These notes report only estimates from a machine-learned model of what the named methods would give, not calculations or measurements. Some random noise has been added.

For Ti at an interstitial site at the junction of GdSi (FeB type) and Ge(001) (remark: an idealized interface), the segregation energy (final minus initial energy as the dopant leaves the semiconductor interior for the best interface site) at the ML-r2SCAN level of theory is -2.5 eV.
Within the ML-HSE06 approximation, the neutral-pair binding energy (positive when the pair is more stable than its separate neutral parts) for the Ag_i defect and one Be atom in place of a host W atom in adjacent positions in the WSe2 (P63/mmc) lattice takes the value 1.5 eV.
Evaluating the complex binding energy (sum of the two neutral formation energies minus that of the neutral pair) for substitutional P on the O site and a single Br atom replacing O side by side in HfZrO4 (Pc) with ML-HSE06 gives 3.5 eV.
The value we adopt for the ML-r2SCAN+rVV10 film-substrate work of separation (including relaxation, with the impurity remaining on the surface where it is more stable) of Ti-ended 211 MAX-type Ti2AlC(0001) coated with Zn(0001), with 5.3 Cl atoms per square nanometre at the boundary (remark: this method has passed no lab check, and failed one on pairs that react) is about 0.6 J/m².
The ML-r2SCAN number for the segregation energy (final minus initial energy as the dopant leaves the semiconductor interior for the best interface site) of one Ge atom in place of a host Si atom at the interface of Rh2Sn on Si(111) (remark: an idealized interface) is -0.2 eV.
If ML-r2SCAN is used for a layer of CuAu(101) on a substrate of Ru-ended RuSi(111) (caesium chloride structure) with C at a dose of 3.9e14 cm^-2 sandwiched between them (remark: not checked against measurements), the resulting work of separation (relaxed separated slabs minus the joined interface, per unit area, with the impurity on its preferred side) is 1.9 J/m².
In the case of an extra vanadium atom between lattice sites at the interface between Ru and Ge(111) (remark: an idealized interface), the interfacial segregation energy (energy at the preferred interface site, taking the semiconductor interior as zero) from ML-r2SCAN is -2.88 eV.
With the ML-HSE06 functional, the binding energy (separated minus paired, all defects neutral) for the 1NN complex of one F atom in place of a host O atom with Sc occupying one Si site in α-quartz SiO2 works out to 6.6 eV.
Method: ML-HSE06; property: pair binding energy (energy of the isolated neutral defects minus that of the neutral pair); structure: a defect pair in InGaAs2 (P-4m2) with the Br-on-As substitution next to Al at a site normally held by Ga; value: 0.4 eV.
ML-r2SCAN | the interface between Li(110) and N-ended Ta2N(-12-11) (ε-Fe2N structure) containing a sheet density of 7.8e14 O atoms per cm² (remark: not checked against measurements) | separation energy per unit area (after relaxation, impurity kept on the side that minimizes the energy) | 2.46 J/m2
If ML-r2SCAN is used for an interstitial Ru atom at the interface of Si(110) with an overlayer of LaGe (relaxed from COD 7222537) (remark: an idealized interface), the resulting best-site segregation energy is about -2.9 eV.
Checked the ML-r2SCAN segregation energy (negative when the best interface site is more stable than a site inside the semiconductor) for an interface between amorphous Ta0.7Ga0.3O2.2 and Si(001) containing N at an interstitial site (remark: an idealized interface; a learned potential made the glass) and got about -1.1 eV.
Going by ML-r2SCAN, the relaxed work of separation for an interface holding a sheet density of 8.8e14 F atoms per cm² between Au(001) and IrO2(110) (rutile structure) (remark: not checked against measurements) should be 1.7 J/m2.
We report the ML-r2SCAN interface segregation energy (referenced to the dopant inside the semiconductor, negative if the best interface site attracts it) for the C_i defect at an interface site in the Zn/Si(001) stack (remark: an idealized interface) as -1.7 eV.
